YMn5Nb2Pd9 [Ama2]
functional: ML-r²SCAN
imaginary part of the interband dielectric function at 1.5 eV: 31.1